{"formula": "cubic LiYGe", "sg": "F-43m, No. 216", "case": "300 K", "xc": "ML-r2SCAN", "lattice thermal conductivity without isotope scattering [W m-1 K-1]": 10.8}
{"formula": "Fe3(BO3)Br3", "sg": "P63/m", "case": "at 300 K", "xc": "ML-r2SCAN+U", "lattice thermal conductivity without isotope scattering [W m-1 K-1]": 2.15}
{"formula": "Li2CdGeTe3Se", "sg": "Cm", "xc": "ML-r2SCAN", "average LTC at room temperature excluding isotope scattering, from r2SCAN Boltzmann transport calculations [W m-1 K-1]": 2.76}
{"formula": "monoclinic AlCu3Si2Te3S3", "sg": "C2/c, No. 15", "case": "temperature: 300", "xc": "ML-r2SCAN", "average LTC at room temperature excluding isotope scattering, from r2SCAN Boltzmann transport calculations [W m-1 K-1]": 3.10}